Throughout this document, values are a machine-learned model's estimates of what the named functional would produce, not calculations or measurements. Some random noise has been added.

Our ML-estimated HSE06 estimate of the binding energy (neutral pair relative to its separate neutral parts, positive if bound) for Ta occupying one Si site and interstitial Zr on neighbouring sites in SiGe, ordered as zinc blende (the real alloy is random) is about 1.61 eV.
At the ML-estimated HSE06 level, the binding energy (energy released when two neutral defects form a neutral pair) for SiGe (F-43m) containing an extra B atom between lattice sites and Ag substituting for Ge as nearest neighbours is 3.01 eV.
The ML-estimated HSE06 value of the pair dissociation energy (energy needed to split the neutral pair into isolated neutral defects) for a pair of adjacent defects in silicon comprising Ti at an interstitial site and O substituting for Si is about 2.51 eV.
ML-estimated HSE06 puts the neutral-pair binding energy for Au at a site normally held by Si as a nearest neighbour of a single Sc atom replacing Si in silicon at 1.55 eV.
If you need the defect binding energy (pair and separate parts all uncharged, positive means bound) for a complex of a single Pt interstitial and Nb on the Si sublattice at nearest-neighbour separation in SiGe, ML-estimated HSE06 gives 2.13 eV.
The incremental interstitial binding energy for the complex formed when one Li atom in an interstitial position joins a vacancy with four C on neighbouring lattice sites in silicon (remark: all defects neutral), according to ML-estimated HSE06, is 3.22 eV.
The ML-estimated HSE06 data give the defect binding energy (pair and separate parts all uncharged, positive means bound) for a single Li interstitial and one Ru atom in place of a host Ge atom on neighbouring sites in Ge (Fd-3m) as 1.4 eV.
We report the ML-estimated HSE06 sequential binding energy (energy with which the preformed neutral cluster holds one further neutral interstitial) for one Cl atom in an interstitial position bound to the S4V complex in germanium as 1.99 eV.
The table lists the ML-estimated HSE06 binding energy (cost of moving the two defects far apart, all species neutral) for the first-neighbour pair formed by Mn at an interstitial site and an extra Cr atom between lattice sites in SiGe (F-43m) as 1.31 eV.
We report the ML-estimated HSE06 association energy (energy released on pairing, with all species neutral) for Ge (Fd-3m) with N at an interstitial site sitting right next to a single Zn interstitial as 2.59 eV.
Using ML-estimated HSE06, we find that the pair binding energy for the B-on-Si substitution paired with substitutional Sr on the Ge site at nearest-neighbour distance in SiGe, ordered as zinc blende (the real alloy is random) (remark: all defects neutral) is 1.0 eV.
This section concerns a vacancy with four As on neighbouring lattice sites in silicon with Pd at an interstitial site attached, whose interstitial trapping energy (energy before capture minus energy after, neutral charge states throughout) in ML-estimated HSE06 is 1.9 eV.
The pair binding energy (energy of the isolated neutral defects minus that of the neutral pair) for the first-neighbour pair formed by Ag substituting for Si and one Mo atom in an interstitial position in silicon, according to ML-estimated HSE06, is 1.4 eV.
System: a pair of adjacent defects in Ge comprising the O_i defect and Zr on the Ge sublattice; functional: ML-estimated HSE06; pair dissociation energy (energy needed to split the neutral pair into isolated neutral defects): 2.2 eV.
Turning to Ag at an interstitial site trapped by a cluster of four In substituted next to a vacancy in silicon (remark: all defects neutral), the ML-estimated HSE06 interstitial-to-cluster binding energy amounts to 1.7 eV.
